Q: What does ML-HSE06+SOC give for the In0.0625Ga0.9375P0.125Sb0.875/GaAs interface grown on GaSb(110) (remark: this method failed a lab check)?
A: The conduction band step from In0.0625Ga0.9375P0.125Sb0.875 to GaAs is -0.8 eV.

Task: estimate the ML-r2SCAN+rVV10 with HSE06 band edges result for MoTe2(0001) (P63/mmc) on top of InP(111)B (F-43m).
Answer: valence band step from InP to MoTe2 -0.4 eV

Q: What does ML-DFT-r2SCAN give for hexagonal ordered LiTa0.5Nb0.5S2 (space group P-6m2, No. 187) (temperature: 300)?
A: The r2SCAN-BTE orientationally averaged lattice thermal conductivity at 300 K in the isotopically pure limit is 13 W/(m·K).

Task: estimate the ML-r2SCAN+rVV10 with HSE06 band edges result for Fd-3m ScNi2(100) on R-3m BaSiF6(10-10) (remark: this method failed a lab check).
Answer: barrier height ΦBn 2.8 eV

Q: What does ML-r2SCAN+rVV10 give for orthorhombic TaRb3Te2Se2 (space group Fmm2, No. 42)?
A: The effective mass (holes) is 1.0 mₑ.

Q: What does ML-DFT (LDA) give for YBiW2O9 (space group C2)?
A: The incompressibility is 96 GPa.

Q: What does ML-r2SCAN+rVV10 give for amorphous As36Se64 (remark: a learned potential made the glass)?
A: The mass density is 4.4 g/cm^3.

Task: estimate the ML-DFT-HSE06 result for SrCrSn2F8 (space group Pmmm).
Answer: estimated band gap 3.3 eV

Task: estimate the ML-r2SCAN+U, with HSE06's ε∞ result for triclinic CrPuK2CsF10 (space group P-1, No. 2).
Answer: static dielectric constant ε0 7

Q: What does ML-DFT-HSE06 give for Ge on the Sc site in monoclinic Sc4GeO8 (space group C2/m, No. 12) (remark: further charges may be stable)?
A: The (+/0) donor level above the valence band is 4.4 eV.

Q: What does ML-DFT-r2SCAN give for the monoclinic Nb3YC3 (001) surface (space group C2/m, No. 12)?
A: The work function Φ is 3.1 eV.

Q: What does ML-HSE06+SOC give for Si0.84375Ge0.15625/CdSe on Si0.25Ge0.75(001) (remark: this method failed a lab check)?
A: The conduction band step from Si0.84375Ge0.15625 to CdSe is -0.1 eV.

Task: estimate the ML-DFT-r2SCAN result for KAu(IO3)4 (space group P1) (at 300 K).
Answer: isotopically pure κph 1.0 W/(m·K)

Q: What does ML-r2SCAN+rVV10 with HSE06 band edges give for Mg(0001) on GaPO4(01−12) (berlinite structure)?
A: The barrier height ΦBn is 1.8 eV.

Task: estimate the ML-r2SCAN+rVV10 with HSE06 band edges result for Fm-3m CeO2(111) on C2/m Al2O3(100).
Answer: valence band step from Al2O3 to CeO2 -0.3 eV

Task: estimate the ML-r2SCAN with HSE06 band edges result for Fe on Hf's site in HfMo2O8 (space group C2/c) (remark: further charges may be stable).
Answer: (0/−) acceptor level above the valence band 1.2 eV

Q: What does ML-r2SCAN+rVV10 with HSE06 band edges give for monolayer GaTe on IrTe2 (remark: this method failed a lab check)?
A: The barrier height ΦBn is 1.1 eV.

Q: What does ML-DFT-r2SCAN give for hexagonal Ga10Ti3Sr3SO23 (space group P-6m2, No. 187)?
A: The electronic part of the relative permittivity at the r²SCAN level is 4.0.

Task: estimate the ML-r2SCAN+U result for orthorhombic Mo2BaK2O8 (space group Cmce, No. 64).
Answer: effective mass (holes) 9 mₑ

Q: What does ML-DFT-r2SCAN give for the orthorhombic Fe4YSi (131) surface (space group Cmmm, No. 65)?
A: The work function Φ is 3.9 eV.

Q: What does ML-r2SCAN+rVV10 with HSE06 band edges give for Sr on the Hg site in tetragonal AlHg2AgTe4 (space group I-42m, No. 121) (remark: further charges may be stable)?
A: The (+/0) donor level above the valence band is 0.0 eV.

Task: estimate the ML-r2SCAN+rVV10 result for amorphous Ge22Si14S64 (remark: a learned potential made the glass).
Answer: formation energy per atom -0.4 eV atom⁻¹

Q: What does ML-DFT-r2SCAN give for orthorhombic AgSr2Sb3 (space group Pmm2, No. 25)?
A: The estimated band gap is 0.0 eV.

Task: estimate the ML-DFT-r2SCAN result for a neutral missing Al atom in monoclinic AlTlSiO4 (space group P21/c, No. 14) (Al-rich limit).
Answer: E_form 12.4 eV

Task: estimate the ML-DFT-HSE06 result for the monoclinic Al2SrS4 (001) surface (space group P21/c, No. 14) (from the bulk band edges).
Answer: ionization potential (IP) 6.7 eV

Task: estimate the ML-r2SCAN+rVV10 with HSE06 band edges result for Co(0001)/CdF2(110).
Answer: barrier height ΦBn 0.6 eV

Task: estimate the ML-r2SCAN+U+rVV10 result for K3MnCl6 (space group P21/c).
Answer: CBM effective mass 10 mₑ

Q: What does ML-HSE06+SOC give for the ZnCdSe (Zn content 31.25%)/SiGe (Ge content 12.5%) interface grown on Ge0.9Sn0.1(110) (remark: this method failed a lab check)?
A: The valence band step from Si0.875Ge0.125 to Zn0.3125Cd0.6875Se is -0.8 eV.

Q: What does ML-r2SCAN+rVV10 give for the trigonal Cu9Ga2ScO12 (01-12) surface (space group P3121, No. 152)?
A: The surface formation energy is 1.1 J/m2.

Task: estimate the ML-DFT-r2SCAN result for orthorhombic Pd14Ag2Zr7Mg (space group Pmmm, No. 47).
Answer: plasma frequency ωp 3.3 eV

Q: What does ML-r2SCAN+rVV10 give for the CdO2 bilayer (remark: this method failed a lab check)?
A: The work of separation is 0.45 J/m2.

Task: estimate the ML-r2SCAN with HSE06 band edges result for a ScRe2 contact to Si(111) (remark: this method failed a lab check).
Answer: barrier height ΦBn 0.3 eV